Estimated by a model fitted to DFT

| Crystal | Functional | Remark | Work of separation [J m⁻²] |
|---|---|---|---|
| film of AgGaTe2(101) (I-42d) on LaSeF(0001) (P63/mmc) | surrogate r2SCAN+rVV10 | - | 0.5 |
| film of Ac(100) (Fm-3m) on GaSb(100) (F-43m) | surrogate r2SCAN+rVV10 | this method failed a lab check: work of separation | 2.2 |
| film of GeO2(100) (P42/mnm) on In2Si2O7(110) (C2/m) | surrogate r2SCAN+rVV10 | - | 0.4 |
| interface between Pb(001) and MoSi2(110) (molybdenum disilicide structure) | surrogate r2SCAN+rVV10 | this method has passed no lab check, and failed one on pairs that react | 1.4 |
| film of Ca2Nb2O7(110) (Fd-3m) on ZrCoBi(110) (F-43m) | surrogate r2SCAN+rVV10 | - | 1.1 |
| Pm-3n Nb3Te(110) on P3121 Te(10-10) | surrogate r2SCAN+rVV10 | this method failed a lab check: work of separation | 3.7 |
| Pbcn FeAl3Si2(001) on P-6m2 MoC(10-10) | surrogate r2SCAN+rVV10 | - | 3.4 |
| I4/mmm In(001) on Cmcm ZrSi(111) | surrogate r2SCAN+rVV10 | - | 1.5 |
| La(111) on VN(001) (rock salt structure) | surrogate r2SCAN+rVV10 | this method has passed no lab check, and failed one on pairs that react | 2.2 |
| P63/mmc MnSb(10-10) on Fd-3m Ge(100) | surrogate r2SCAN+rVV10 | this method failed a lab check: work of separation | 1.6 |
| interface between CuAu(101) and N-terminated Ta2N(11−21) (ε-Fe2N structure) | surrogate r2SCAN+rVV10 | this method has passed no lab check, and failed one on pairs that react | 2 |
| Pm-3m Pd3Sn(100) on P42/mnm IrO2(100) | surrogate r2SCAN+rVV10 | - | 2.2 |